{"compound": "Ti5Fe4Ru (100)", "space_group": "#123", "method": "ML-r2SCAN", "WF [eV]": 3.8}
{"compound": "Pt2HfS6", "space_group": "#12", "method": "ML-r2SCAN+rVV10", "electron band mass [m_e]": 0.7}
{"compound": "In0.0625Ga0.9375As0.875P0.125/AlAs0.4375P0.375Sb0.1875 on Ge(110)", "method": "ML-HSE06+SOC", "remark": "this method failed a lab check", "valence band step from AlAs0.4375P0.375Sb0.1875 to In0.0625Ga0.9375As0.875P0.125 [eV]": 0.3}
{"compound": "GaSc2P3 (010)", "space_group": "#9", "system": "from the bulk band edges", "method": "ML-r2SCAN", "ionization potential (IP) [eV]": 4.9}
{"compound": "non-crystalline GeO2–Ta2O5–Sc2O3 (66.7 mol% GeO2, 28.7 mol% Ta2O5, 4.7 mol% Sc2O3)", "method": "ML-r2SCAN", "remark": "a learned potential made the glass", "formation energy per atom (ΔEf) [eV per atom]": -2.6}
{"compound": "non-crystalline Ta2O5–SiO2–Y2O3–SrO (36.9 mol% Ta2O5, 48.2 mol% SiO2, 5 mol% Y2O3, 9.9 mol% SrO)", "method": "ML-r2SCAN", "remark": "a learned potential made the glass", "predicted Eg (with band tails) [eV]": 3.9}
{"compound": "largely disordered Re3Ca on a-HfSiO4", "method": "ML-r2SCAN", "remark": "a learned potential made the glass; this method failed a lab check", "effective work function [eV]": 3.7}
{"compound": "PdSn3 on 4H-SiC(000-1)", "method": "ML-r2SCAN with HSE06 band edges", "remark": "this method failed a lab check", "Schottky barrier to the conduction band [eV]": 2.4}